ML estimates for real and hypothetical materials:

| Compound | Space group | System | Theory | Remark | Result |
|---|---|---|---|---|---|
| a-ZrO2–Ag3Zr interface | - | - | ML-r²SCAN | a learned potential made the glass; this method failed a lab check | effective work function (EWF) 3.82 eV |
| HfGa2O5 | Pbam | - | ML-r2SCAN+U | - | static dielectric constant κ 16.5 |
| rutile-type OsO2(110) covered by Li(110) | - | - | ML-r2SCAN+rVV10 | this method failed a lab check | interfacial cleavage energy 3.54 J/m2 |
| BaP2O6 | C2/c | - | ML-r²SCAN | - | static dielectric constant κ 7.1 |
| NdLi3B2 | R3c | (31-42) surface | ML-r²SCAN | - | OH adsorption energy (r2SCAN) -2.60 eV |
| amorphous Fe54Ge46 oxide | - | - | ML-r²SCAN | a learned potential made the glass | static k value 10.1 |
| RhCoSr2O6 | C2/m | - | ML-HSE | - | estimated energy band gap 0.11 eV |
| RuPd6Co7 | Fmm2 | - | ML-GGA-PBEsol | - | intrinsic resistivity at 300 K 8.6 μΩ·cm |